Surrogate-model predictions

* polar orthorhombic HfO2, Ti_Hf-K_i pair: ML-predicted HSE06 complex binding energy for total charge 0 0.69 eV